Rough figures, taken from calculations and perturbed at random

crystal	system	method	binding energy (positive if they attract) (O_i(0) + O_i(+1) → O_i–O_i(+1)) [eV]
monoclinic HfO2	interstitial O next to interstitial O	approximate HSE06	0.24